R3̄c GaF₃ (011̄2) on Fd3̄m C (111)
functional: ML-r2SCAN+rVV10
remark: this method failed a lab check
interfacial work of separation: 1.4 J/m²

glassy La₀.₈Hf₀.₁₄Zr₀.₀₆O₁.₆
functional: ML-r2SCAN with HSE06's shift
remark: a learned potential made the glass; this method failed a lab check
estimated Tauc gap: 5.1 eV